# Estimates from a network trained on simulations for real and hypothetical materials (not calculations)

ML-r²SCAN gives Ba3In4Sn4 [Immm] an E_coh (SOC) of 2.99 eV/atom.
ML-r²SCAN gives orthorhombic Sr2Ga2Se5 [Pna21, no. 33] an E_coh (SOC) of 3.82 eV/atom.
ML-r²SCAN predicts that monoclinic La3PtIn3 [C2/m, no. 12] has an E_coh (SOC) of 4.10 eV/atom.
ML-r2SCAN+rVV10 gives monoclinic GaSbMoSe3 [C2/m, no. 12] an E_coh (SOC) of 3.66 eV/atom.
ML-r²SCAN predicts that Fe3Cu4 [I4/mmm] has an E_coh (SOC) of 4.17 eV/atom.
ML-r²SCAN gives tetragonal La2Ir4Sn3Si [P-4m2, no. 115] an E_coh (SOC) of 5.42 eV/atom.
ML-r²SCAN gives orthorhombic LaYGaAl [Amm2, no. 38] an E_coh (SOC) of 4.16 eV/atom.
ML-r²SCAN predicts that tetragonal Li2PbTiS4 [I-42m, no. 121] has an E_coh (SOC) of 3.86 eV/atom.
ML-r²SCAN gives Mg2Ni4GeSb3 [Pc] an E_coh (SOC) of 3.57 eV/atom.
ML-r²SCAN gives La2Ag4Sn3Ge [P31m] an E_coh (SOC) of 3.65 eV/atom.
ML-r²SCAN predicts that Pd2AuZn3 [P4/mmm] has an E_coh (SOC) of 3.16 eV/atom.
ML-r²SCAN predicts that Mg2Au2Sn [P4/mbm] has an E_coh (SOC) of 3.13 eV/atom.
ML-r²SCAN predicts that orthorhombic Ca2Ni2Cu [Immm, no. 71] has an E_coh (SOC) of 3.56 eV/atom.
ML-r²SCAN gives Ba6In7Ni4Sn7Pt4 [Cm] an E_coh (SOC) of 3.73 eV/atom.
ML-r2SCAN+rVV10 gives tetragonal Zr2Sb2H [P-4m2, no. 115] an E_coh (SOC) of 4.61 eV/atom.
ML-r²SCAN predicts that orthorhombic CaPtSm [Cmcm, no. 63] has an E_coh (SOC) of 4.65 eV/atom.